Surrogate-model predictions

When the B_Si-C_Hf complex in HfSiO4 (space group I41/amd) is calculated with ML-estimated HSE06, the binding energy (attraction positive) for B_Si(+1) + C_Hf(+2) → B_Si–C_Hf(+3) is 0.72 eV.

We ran ML-estimated HSE06 on the Sc-on-Hf substitution next to a single F interstitial in HfO2 (space group Pca21) and found that its binding energy (positive if they attract) (Sc_Hf(0) + F_i(+1) → Sc_Hf–F_i(+1)) is 0.88 eV.

When substitutional F on the C sublattice next to a Lu_Si substitution in 4H-SiC (space group P63mc) is calculated with estimated HSE06, the binding energy (positive if they attract) (between neutral defects) is 4.46 eV.

When a nearest-neighbor pair of a missing Al atom and Ta in place of one Al atom in w-AlN is calculated with ML-estimated HSE06, the binding energy (positive if they attract) (Ta_Al(+2) + v_Al(-1) → Ta_Al–v_Al(+1)) is 2.03 eV.